Estimates for ideal, clean interfaces

Within ML-estimated r2SCAN+rVV10, a Ti(0001) coating on W2B(101) (remark: this method has passed no lab check, and failed one on pairs that react) is found to have a work of separation of 5.79 J/m^2.
B2 TiRe(111) grown on orthorhombic Pd3S(001) was studied in ML-estimated r2SCAN+rVV10, where its work of separation equals 4.53 J/m^2.
orthorhombic Co2Si(001) grown on orthorhombic HfSi2(001) was studied in ML-estimated r2SCAN+rVV10, where its work of separation equals 3.74 J/m^2.
Within ML-estimated r2SCAN+rVV10, Imm2 Cu2GeTe3(010) on P63/mmc SrAgP(10-14) (remark: this method failed a lab check: work of separation) is found to have a work of separation of 1.25 J/m^2.